According to ML-r2SCAN meta-GGA, Vac_Al⁰ in SrMgAl (Imma) (at the Al-rich extreme) has an energy of formation of 1.38 eV.

At the ML-r2SCAN+rVV10 level, Vac_Mg⁰ in Mg₄TeS₃ (R3m) (at the Mg-rich extreme) shows an energy of formation of 3.62 eV.

According to ML-r2SCAN meta-GGA, Vac_Si⁰ in MgTiSi₃O₉ (P6̄c2) (at the Si-rich extreme) has an energy of formation of 13.37 eV.

At the ML-r2SCAN meta-GGA level, Vac_Pd⁰ in Pd₂CuSb (Fm3̄m) (at the Pd-rich extreme) shows an energy of formation of 0.37 eV.

At the ML-r2SCAN meta-GGA level, Vac_O⁰ in Ba₂CaOsO₆ (Fm3̄m) (at the O-rich extreme) shows an energy of formation of 3.74 eV.

According to ML-r2SCAN meta-GGA, Vac_N⁰ in KZr₂TiN₄ (R3̄m) (at the N-rich extreme) has an energy of formation of 3.58 eV.

At the ML-r2SCAN meta-GGA level, a neutral O vacancy in LiHoO2 (P21/c) (O-rich) shows an energy of formation of 7.03 eV.

At the ML-r2SCAN meta-GGA level, Vac_O⁰ in K₂NaPaO₄ (P2/m) (at the O-rich extreme) shows an energy of formation of 6.42 eV.